Calculated results with some random noise added

| formula | symmetry | case | theory | remark | result |
|---|---|---|---|---|---|
| baddeleyite-type HfO2 | - | C on the O site next to La in place of one Hf atom | approximate HSE06 | the host may rearrange around C_O–La_Hf(+5); C_O–La_Hf(+5) may not be converged | +5/+3 charge-state transition energy above the VBM 2.32 eV |
| wurtzite AlN | - | one Hf atom in place of a host Al atom with B occupying one Al site as its nearest neighbour | approximate HSE06 | - | ε(+2/+1) referenced to the valence band edge 0.51 eV |
| diamond cubic Si | Fd-3m | complex of a vacant Si site and interstitial H | approximate HSE06 | - | ε(+1/0) referenced to the valence band edge 0.67 eV |